AuAl2TiS5 (space group Pm) by ML-r2SCAN+rVV10 → bulk elastic modulus 51 GPa
Y3Lu2Ta5Te6S4 (space group I4/m) by ML-r²SCAN → bulk elastic modulus 78 GPa